Surrogate-model predictions

With surrogate HSE06, we obtain for substitutional Mg on the C site next to a single Pt atom replacing C in C (Fd-3m) a binding energy (positive if they attract) (between neutral defects) of 6.3 eV. Calculations on Sb on interstitial sites [+3] in wurtzite AlN with ML-estimated HSE06 yield a rate-limiting migration barrier of 2.02 eV. Calculations on P substituting for Ga as a nearest neighbour of the Ga_i defect in wurtzite GaN with ML-predicted HSE06 yield a fixed-charge binding energy (q = 0) of 2.38 eV. Calculations on W substituting for Al paired with a vacant O site in α-Al2O3 (R-3c) with surrogate HSE06 yield a stabilization energy of the pair in W_Al(+3) + v_O(+2) → W_Al–v_O(+5) of -2.34 eV.